Surrogate-model predictions

According to surrogate r2SCAN+rVV10, a cubic ScNi2(110)/cubic MgPd(110) junction has a work of separation of 3.02 J/m².
According to surrogate r2SCAN+rVV10, a cubic ZrRh3(110)/tetragonal CuAlSe2(101) junction (remark: this method failed a lab check: work of separation) has a work of separation of 2.38 J/m².
According to surrogate r2SCAN+rVV10, an orthorhombic V3B4(001)/tetragonal Co2B(110) junction has a work of separation of 5.08 J/m².
At the surrogate r2SCAN+rVV10 level, a cubic BaF2(110)/monoclinic Zn2V2O7(110) junction shows a work of separation of 0.59 J/m².